Machine-learning estimates, not calculations

When P63/mmc Ru(10-11) on Fd-3m LuIr2(111) is calculated with surrogate r²SCAN+rVV10, the work of separation per unit area is 4.83 J m-2. When Im-3m Ta(110) on P6/mmm NbB$_{2}$(11-20) is calculated with surrogate r²SCAN+rVV10, the work of separation per unit area is 5.01 J m-2. We ran surrogate r²SCAN+rVV10 on I4/m Ti$_{5}$Se$_{4}$(100) on I4/mmm Ca$_{4}$P$_{2}$O(001) (remark: this method failed a lab check: work of separation) and found that its work of separation per unit area is 0.4 J m-2. When P6$_{3}$/mmc GaS(0001) on 4H SiC(0001)B is calculated with surrogate r²SCAN+rVV10, the work of separation per unit area is 0.58 J m-2. When Fm-3m KBr(100) on I4/mmm Sr$_{4}$As$_{2}$O(101) is calculated with surrogate r²SCAN+rVV10, the work of separation per unit area is 0.45 J m-2. We ran surrogate r²SCAN+rVV10 on Pm-3n Nb$_{3}$Sn(110) on Fd-3m Bi$_{2}$Ir$_{2}$O$_{7}$(110) and found that its work of separation per unit area is 5.08 J m-2. We ran surrogate r²SCAN+rVV10 on Pm-3m YbPd(111) on R3m KNO$_{3}$(11-20) (remark: this method failed a lab check: work of separation) and found that its work of separation per unit area is 1.16 J m-2. When the Ni$_{2}$Si(100) (Co2Si type)–Ga(010) interface is calculated with surrogate r²SCAN+rVV10 (remark: this method has passed no lab check, and failed one on pairs that react), the interface separation energy is 2.71 J m-2.